amorphous Mg$_{0.96}$Zr$_{0.04}$O$_{0.24}$N$_{0.53}$ by ML-r2SCAN with HSE06's shift (remark: a learned potential made the glass; this method failed a lab check) → estimated E$_{g}$ (Tauc) 2.5 eV
amorphous Si51Y25Hf24 oxide by ML-r2SCAN with HSE06's shift (remark: a learned potential made the glass; this method failed a lab check) → estimated E$_{g}$ (Tauc) 6.2 eV
amorphous Sc$_{0.36}$Bi$_{0.34}$Si$_{0.22}$In$_{0.08}$O$_{1.21}$N$_{0.27}$ by ML-r2SCAN with HSE06's shift (remark: a learned potential made the glass; this method failed a lab check) → estimated E$_{g}$ (Tauc) 3.3 eV
amorphous GeO$_{2}$-SiO$_{2}$-TeO$_{2}$ (molar ratio 72:18:10) by ML-r2SCAN with HSE06's shift (remark: a learned potential made the glass; this method failed a lab check) → estimated E$_{g}$ (Tauc) 4.8 eV
amorphous ZrO$_{2}$–ZnO–SiO$_{2}$ (72 mol% ZrO$_{2}$, 24 mol% ZnO, 4 mol% SiO$_{2}$) by ML-r2SCAN with HSE06's shift (remark: a learned potential made the glass; this method failed a lab check) → estimated E$_{g}$ (Tauc) 5.1 eV
amorphous Zr$_{0.58}$Hf$_{0.15}$B$_{0.15}$Si$_{0.12}$O$_{1.62}$N$_{0.2}$ by ML-r2SCAN with HSE06's shift (remark: a learned potential made the glass; this method failed a lab check) → estimated E$_{g}$ (Tauc) 4.3 eV
amorphous Hf47Al21Ti20Mo12 oxide by ML-r2SCAN with HSE06's shift (remark: a learned potential made the glass; this method failed a lab check) → estimated E$_{g}$ (Tauc) 4.0 eV
amorphous Se$_{44}$Bi$_{30}$Te$_{20}$Sb$_{6}$ by ML-r2SCAN with HSE06's shift (remark: a learned potential made the glass; this method failed a lab check) → estimated E$_{g}$ (Tauc) 1.1 eV
amorphous Si89Cu11 oxide by ML-r2SCAN with HSE06's shift (remark: a learned potential made the glass; this method failed a lab check) → estimated E$_{g}$ (Tauc) 5.4 eV
amorphous SiO$_{2}$–Y$_{2}$O$_{3}$–P$_{2}$O$_{5}$–BaO (76 mol% SiO$_{2}$, 8.8 mol% Y$_{2}$O$_{3}$, 8.2 mol% P$_{2}$O$_{5}$, 7 mol% BaO) by ML-r2SCAN with HSE06's shift (remark: a learned potential made the glass; this method failed a lab check) → estimated E$_{g}$ (Tauc) 6.8 eV
amorphous Al$_{0.67}$Si$_{0.3}$Hf$_{0.03}$O$_{0.73}$N$_{0.62}$ by ML-r2SCAN with HSE06's shift (remark: a learned potential made the glass; this method failed a lab check) → estimated E$_{g}$ (Tauc) 4.7 eV
amorphous Se$_{52}$Si$_{20}$Ge$_{18}$S$_{10}$ by ML-r2SCAN with HSE06's shift (remark: a learned potential made the glass; this method failed a lab check) → estimated E$_{g}$ (Tauc) 1.9 eV
amorphous SiO$_{2}$–B$_{2}$O$_{3}$–La$_{2}$O$_{3}$ (72.6 mol% SiO$_{2}$, 24.2 mol% B$_{2}$O$_{3}$, 3.2 mol% La$_{2}$O$_{3}$) by ML-r2SCAN with HSE06's shift (remark: a learned potential made the glass; this method failed a lab check) → estimated E$_{g}$ (Tauc) 7.1 eV
amorphous La$_{2}$O$_{3}$–ZnO–SiO$_{2}$ (46 mol% La$_{2}$O$_{3}$, 38 mol% ZnO, 16.1 mol% SiO$_{2}$) by ML-r2SCAN with HSE06's shift (remark: a learned potential made the glass; this method failed a lab check) → estimated E$_{g}$ (Tauc) 4.7 eV
amorphous Si46Mg31Al23 oxide by ML-r2SCAN with HSE06's shift (remark: a learned potential made the glass; this method failed a lab check) → estimated E$_{g}$ (Tauc) 6.0 eV
amorphous Al$_{63}$Se$_{21}$Te$_{16}$ by ML-r2SCAN with HSE06's shift (remark: a learned potential made the glass; this method failed a lab check) → estimated E$_{g}$ (Tauc) 1.7 eV
amorphous HfO$_{2}$–Al$_{2}$O$_{3}$–La$_{2}$O$_{3}$ (65.8 mol% HfO$_{2}$, 20.1 mol% Al$_{2}$O$_{3}$, 14.1 mol% La$_{2}$O$_{3}$) by ML-r2SCAN with HSE06's shift (remark: a learned potential made the glass; this method failed a lab check) → estimated E$_{g}$ (Tauc) 5.7 eV
amorphous Zn52Si48 oxide by ML-r2SCAN with HSE06's shift (remark: a learned potential made the glass; this method failed a lab check) → estimated E$_{g}$ (Tauc) 4.0 eV
amorphous Si$_{0.73}$Al$_{0.27}$O$_{0.35}$N$_{1.01}$ by ML-r2SCAN with HSE06's shift (remark: a learned potential made the glass; this method failed a lab check) → estimated E$_{g}$ (Tauc) 4.8 eV
amorphous SnO$_{2}$–SiO$_{2}$–Ta$_{2}$O$_{5}$ (54.2 mol% SnO$_{2}$, 32.8 mol% SiO$_{2}$, 13 mol% Ta$_{2}$O$_{5}$) by ML-r2SCAN with HSE06's shift (remark: a learned potential made the glass; this method failed a lab check) → estimated E$_{g}$ (Tauc) 3.9 eV
amorphous Ga$_{0.43}$B$_{0.3}$Si$_{0.27}$O$_{0.96}$N$_{0.45}$ by ML-r2SCAN with HSE06's shift (remark: a learned potential made the glass; this method failed a lab check) → estimated E$_{g}$ (Tauc) 4.3 eV
amorphous S$_{45}$Ge$_{37}$Si$_{12}$Sn$_{6}$ by ML-r2SCAN with HSE06's shift (remark: a learned potential made the glass; this method failed a lab check) → estimated E$_{g}$ (Tauc) 0.9 eV
amorphous ZnO–HfO$_{2}$–SiO$_{2}$–SnO$_{2}$ (36 mol% ZnO, 31 mol% HfO$_{2}$, 20 mol% SiO$_{2}$, 13 mol% SnO$_{2}$) by ML-r2SCAN with HSE06's shift (remark: a learned potential made the glass; this method failed a lab check) → estimated E$_{g}$ (Tauc) 4.1 eV
amorphous HfO$_{2}$-BaO-ZrO$_{2}$ (molar ratio 88:7:5) by ML-r2SCAN with HSE06's shift (remark: a learned potential made the glass; this method failed a lab check) → estimated E$_{g}$ (Tauc) 5.5 eV